Crystal & Method & Remark & Result \\
\hline
monolayer BiOBr on Os(10-10) & ML-r²SCAN+rVV10 with HSE06 band edges & this method failed a lab check & n-type Schottky barrier -0.40 eV \\
tetragonal Sr$_4$P$_2$O (101)/monoclinic Y$_2$MoO$_6$ (010) & ML-r²SCAN+rVV10 with HSE06 band edges & - & VBM of Sr$_4$P$_2$O relative to Y$_2$MoO$_6$ 2.56 eV \\